Surrogate-model predictions

## hafnon (HfO4Si), (v_Hf–Ga_O) defect complex
ML-estimated hybrid DFT (HSE06) results
remark: shallow levels aren't counted
(3-/4-) transition level above the valence band: 5.37 eV

## tetragonal O2Sn (P4_2/mnm), diffusion of interstitial Nb, rutile, q=+2
surrogate hybrid DFT (HSE06) results
migration barrier: 1.58 eV